a-SiO2/a-HfO2 heterostructure with a ternary oxide interlayer of 75 cation% Pm and 25 cation% Zr | ML-r²SCAN (remark: a learned potential made the glass; this method failed a lab check; the HfO2 is largely crystalline) | threshold shift: -0.44 V
amorphous Al54Ba24Hf12Si10 oxide | ML-r²SCAN (remark: a learned potential made the glass) | static dielectric constant: 10
Mg2NbN3 (space group P2_1/c), N_Nb defect | ML-HSE06 (remark: further charges may be stable) | transition level above valence band (+1/0): 0.8 eV
Ga3ScP4 (space group P-43m), migration of the scandium interstitial, ion charge: 3, path: the easiest | ML-r2SCAN on a learned potential's paths | migration barrier: 1.2 eV
ZnO–AlxGa1−xN (x = 0.25) heterointerface, pseudomorphic on GaN(0001) | ML-HSE06 + SOC (remark: this method failed a lab check) | electron barrier from the first layer into the second: 0.7 eV
Lu4Nb3VO16 (space group P-4), (001) surface | ML-r2SCAN+rVV10 | surface energy: 1.2 J/m2
MnGaP (space group P4/nmm) | ML-r²SCAN | energy of formation: -0.3 eV/atom
Zr4Ga3Ge (space group Pmm2), (021) surface | ML-r²SCAN | work function: 4.2 eV
Ag2Mg2SeO6 (space group P-1) | ML-HSE06 | electronic permittivity: 3.6
MoSb (space group Cmcm), V_Mo^0 defect, μ_Mo at the Mo-rich limit | ML-r²SCAN | defect formation energy: 0.5 eV
HoLa2O4Br (space group P4/mmm), (001) surface, from the bulk band edges | ML-HSE06 (remark: 4f levels left out) | ionization energy: 7.5 eV
ordered ZnTe0.2S0.8 (space group I-4) | ML-r²SCAN | estimated band gap: 2.3 eV
P4/mmm PdHg(111) on C2/c Y2SiO5(20-1) | ML-r2SCAN+rVV10 (remark: this method failed a lab check) | work of separation: 0.9 J/m²
Cu3TaS4(110) covered by TiTc(110) | ML-r2SCAN+rVV10 (remark: this method failed a lab check) | work of separation: 2.4 J/m²
Hf3Pd4As4 (space group Pm) | ML-r²SCAN | energy of formation: -0.8 eV/atom
ordered Sr0.5Ca1.5Ge (space group Pmc2_1), La_Sr defect, in the growth limit that most favours this defect | ML-r2SCAN with HSE06 band edges (remark: further charges may be stable) | formation energy with Fermi level in mid gap: -0.1 eV